Calculated results with some random noise added

HZO (Pc), W atom occupying a Hf lattice site complexed with a native O interstitial (W_Hf–O_i), an ordered alloy by approximate HSE06 => binding energy Eb (W_Hf•• + O_i× → (W_Hf–O_i)••, energy released on pairing) -0.16 eV